Approximate values from a learned model for materials that may not exist (not first-principles results)

Sc$_7$In$_3$Ag$_{21}$Rh (Pm$\bar{3}$m, #221); ML-r2SCAN; estimated band gap: 0.00 eV
AgNPo$_2$ (Cmmm, #65); ML-r2SCAN+rVV10; estimated band gap: 0.00 eV
YCaIn (P$\bar{6}$2m, #189); ML-r2SCAN; estimated band gap: 0.00 eV
Pt$_2$Au$_4$Zn (I4/mmm, #139); ML-r2SCAN; estimated band gap: 0.00 eV
orthorhombic Ga5TmHf2 (Pbam); ML-r2SCAN (remark: 4f levels left out); estimated band gap: 0.00 eV
V$_2$Ni$_5$H$_{11}$ (Fmm2, #42); ML-r2SCAN; estimated band gap: 0.00 eV
LiCu$_2$Au$_8$ (C2/m, #12); ML-r2SCAN+rVV10; estimated band gap: 0.00 eV
RbNa$_2$ScV$_2$O$_8$ (P$\bar{3}$m1, #164); ML-r2SCAN; estimated band gap: 3.59 eV